Fd-3m Si(111) on Fd-3m Si(100) by ML-r²SCAN+rVV10 with HSE06 band edges => valence offset (film less substrate) 0.0 eV
Fm-3m CaO(100) on P4/nmm PrSF(001) by ML-r²SCAN+rVV10 with HSE06 band edges (remark: 4f levels left out) => valence offset (film less substrate) 1.0 eV
rhombohedral Al2O3(0001) on top of BaAu2P4(001) by ML-r²SCAN+rVV10 with HSE06 band edges => valence offset (film less substrate) -3.3 eV
Mg2Ge(110) on top of BaWO4(001) by ML-r²SCAN+rVV10 with HSE06 band edges => valence offset (film less substrate) 5.2 eV
TiO2(100) (P42/mnm) on top of Sr3Ti2O7(001) by ML-r²SCAN+rVV10 with HSE06 band edges => valence offset (film less substrate) -2.3 eV
P42/mcm AgTaF6(102) on I41/a HfGeO4(112), fit 2 by ML-r²SCAN+rVV10 with HSE06 band edges => valence offset (film less substrate) 0.5 eV
I4/mmm Na2HgO2(001) on Fm-3m LiCl(100) by ML-r²SCAN+rVV10 with HSE06 band edges => valence offset (film less substrate) 2.0 eV
Bi2O2Te(112) on top of LaAsTe(001) by ML-r²SCAN+rVV10 with HSE06 band edges => valence offset (film less substrate) -0.5 eV
Rh2O3(100) on top of InGaP2(001) [zincblende (100)] by ML-r²SCAN+rVV10 with HSE06 band edges => valence offset (film less substrate) -0.5 eV
PrN(100) on top of MgF2(100) by ML-r²SCAN+rVV10 with HSE06 band edges (remark: 4f levels left out) => valence offset (film less substrate) 7.0 eV
R-3c AlF3(10-14) on Pca21 ZrO2(110) by ML-r²SCAN+rVV10 with HSE06 band edges => valence offset (film less substrate) -3.3 eV
AgCl(100) on top of SrHCl(001) by ML-r²SCAN+rVV10 with HSE06 band edges => valence offset (film less substrate) 0.7 eV
C2/c SrAl4O7(110) on Ia-3 La2O3(110) by ML-r²SCAN+rVV10 with HSE06 band edges => valence offset (film less substrate) -0.4 eV
P63mc InN(11-20) on Fm-3m PbS(111) by ML-r²SCAN+rVV10 with HSE06 band edges => valence offset (film less substrate) -1.2 eV
Ia-3 Lu2O3(100) on R3m MoS2(0001) by ML-r²SCAN+rVV10 with HSE06 band edges => valence offset (film less substrate) -1.0 eV
Rb3AuO(110) on top of MoO3(100) by ML-r²SCAN+rVV10 with HSE06 band edges => valence offset (film less substrate) 2.4 eV
WS2(0001) on top of Ca2Ga2O5(010) by ML-r²SCAN+rVV10 with HSE06 band edges => valence offset (film less substrate) 1.7 eV
Ge(100) on top of KCl(100) by ML-r²SCAN+rVV10 with HSE06 band edges => valence offset (film less substrate) 3.9 eV
CoF2(101) on top of cubic PbTiO3(110), coincidence cell 2 by ML-r²SCAN+rVV10 with HSE06 band edges => valence offset (film less substrate) -0.4 eV
F-43m BP(110) on I-42d ZnSnAs2(110) by ML-r²SCAN+rVV10 with HSE06 band edges => valence offset (film less substrate) -0.2 eV
AcOBr(001) on top of SrMg2N2(10-11) by ML-r²SCAN+rVV10 with HSE06 band edges => valence offset (film less substrate) -4.1 eV
CaHBr(001) on top of 4H SiC(0001)A by ML-r²SCAN+rVV10 with HSE06 band edges => valence offset (film less substrate) -1.8 eV
BP(110) on top of PbS(100) by ML-r²SCAN+rVV10 with HSE06 band edges => valence offset (film less substrate) -0.5 eV
InS(010) on top of Bi4O7(010) by ML-r²SCAN+rVV10 with HSE06 band edges => valence offset (film less substrate) 0.0 eV